Wherever a method is named below, the value is a machine-learned estimate of what it would give, not a calculation or measurement. Some random noise has been added.

Turning to a vacancy whose nearest neighbours include one Be and one Ge in silicon (remark: all defects neutral), the ML-estimated HSE06 total vacancy-dopant binding energy amounts to 1.8 eV.
For Sn at a site normally held by Ge at the interface between Zr3Si2 and Ge(110) (remark: an idealized interface), the segregation energy per dopant atom at the ML-estimated r2SCAN level of theory is -0.3 eV.
We report the ML-estimated r2SCAN+rVV10 separation energy per unit area (after relaxation, impurity kept on the side that minimizes the energy) for CoSi2(110) (fluorite structure) coated with Bi(0001), with 9.2 Mn atoms per square nanometre at the boundary (remark: this method has passed no lab check, and failed one on pairs that react) as about 1.4 J/m2.
ML-estimated HSE06 puts the pair stabilization energy (energy saved by combining two neutral defects into a neutral complex) for a pair of adjacent defects in monolayer WSe2 comprising a single Au adatom and one Cr atom adsorbed on the sheet at 2.0 eV.
Next is the interface between Mo(110) and HfO2(111) (baddeleyite structure) containing N at 1/4 monolayer coverage (remark: this method failed a lab check: a work of adhesion's change between two substrates), where ML-estimated r2SCAN+rVV10 puts the work of separation (relaxed, with the impurity staying on whichever surface gives the lower energy) at 1.71 J/m2.
We report the ML-estimated HSE06 neutral binding energy (referenced to the two isolated neutral defects, positive if pairing is favoured) for bixbyite Sc2O3 containing Bi substituting for O and O at an interstitial site as nearest neighbours as 3.3 eV.
For the work of separation (relaxed, with the impurity staying on whichever surface gives the lower energy) of Cu(111) on Zr-ended aluminium diboride-type ZrB2(0001) with N at an areal density of 11.5 nm^-2 between them (remark: this method has passed no lab check, and failed one on pairs that react), ML-estimated r2SCAN+rVV10 yields 2.69 J/m².
Question: For the Bi-on-Zn substitution adjacent to Sb on the Zn sublattice in zinc-blende ZnTe, what is the binding energy (separated minus paired, all defects neutral) in ML-estimated HSE06? Answer: 0.6 eV.
For the 1NN complex of B substituting for Ge with C at an interstitial site in quartz-type GeO2, ML-estimated HSE06 gives the defect-pair binding energy (all species neutral, positive for attraction) as 3.7 eV.
The neutral complex binding energy obtained with ML-estimated HSE06 for the nearest-neighbour configuration of Cl occupying one S site and one O atom in place of a host S atom in bulk 2H-MoS2 is 0.4 eV.
